# A fitted model's guesses

With ML-DFT-r2SCAN, we obtain for CuHf3Mg3Rh2 [P-62m] a smallest principal Drude plasma energy ħω_p of 2.5 eV. With ML-DFT-r2SCAN, we obtain for C2Sc2Ta [C2/c] a smallest principal Drude plasma energy ħω_p of 2.5 eV. With ML-DFT-r2SCAN, we obtain for Sr2Pt4CuGe3 [C2] a smallest principal Drude plasma energy ħω_p of 3.0 eV. Calculations on In4P2PtRh3 [P-4m2] with ML-DFT-r2SCAN yield a smallest principal Drude plasma energy ħω_p of 3.1 eV. With ML-DFT-r2SCAN, we obtain for PtRh2Sn [R-3m] a smallest principal Drude plasma energy ħω_p of 4.2 eV. Calculations on Ag3BiMo2Pd7Zr2 [P4mm] with ML-DFT-r2SCAN yield a smallest principal Drude plasma energy ħω_p of 2.5 eV. With ML-DFT-r2SCAN, we obtain for Rh2Sn3Sr [Cmcm] a smallest principal Drude plasma energy ħω_p of 3.0 eV. With ML-DFT-r2SCAN, we obtain for InPtRh4 [C2/c] a smallest principal Drude plasma energy ħω_p of 3.1 eV. Calculations on Hf2Ir5Nb [P-62m] with ML-DFT-r2SCAN yield a smallest principal Drude plasma energy ħω_p of 2.5 eV. With ML-DFT-r2SCAN, we obtain for Zn2Ta [Cmcm] a smallest principal Drude plasma energy ħω_p of 3.6 eV. Calculations on Hf3BaBi [C2/m] with ML-DFT-r2SCAN yield a smallest principal Drude plasma energy ħω_p of 1.3 eV. Calculations on Ca2Se2Sn3 [C2/m] with ML-DFT-r2SCAN yield a smallest principal Drude plasma energy ħω_p of 2.0 eV. With ML-DFT-r2SCAN, we obtain for Nb3PTe3 [P63/m] a smallest principal Drude plasma energy ħω_p of 1.4 eV. Calculations on GeIrLa2N [P4/mmm] with ML-DFT-r2SCAN yield a smallest principal Drude plasma energy ħω_p of 3.1 eV. Calculations on Co2PtZn3 [P-3m1] with ML-DFT-r2SCAN yield a smallest principal Drude plasma energy ħω_p of 4.5 eV. Calculations on CaLaPt [C2/m] with ML-DFT-r2SCAN yield a smallest principal Drude plasma energy ħω_p of 2.6 eV. Calculations on In5S2 [C2/c] with ML-DFT-r2SCAN yield a smallest principal Drude plasma energy ħω_p of 2.6 eV. Calculations on Al3AuPt2 [P-3m1] with ML-DFT-r2SCAN yield a smallest principal Drude plasma energy ħω_p of 6.5 eV. Calculations on BeRh6Ti5 [Fmm2] with ML-DFT-r2SCAN yield a smallest principal Drude plasma energy ħω_p of 2.2 eV. Calculations on B4In2Mg3Pd [P21/m] with ML-DFT-r2SCAN yield a smallest principal Drude plasma energy ħω_p of 3.0 eV. Calculations on CuNi4Rh4 [I4/mmm] with ML-DFT-r2SCAN yield a smallest principal Drude plasma energy ħω_p of 4.7 eV. Calculations on CuMg2Sn [Pmmn] with ML-DFT-r2SCAN yield a smallest principal Drude plasma energy ħω_p of 5.1 eV. Calculations on Be6Co2Ni [P-62m] with ML-DFT-r2SCAN yield a smallest principal Drude plasma energy ħω_p of 4.1 eV. Calculations on Al2InPd9 [P4/mmm] with ML-DFT-r2SCAN yield a smallest principal Drude plasma energy ħω_p of 4.5 eV.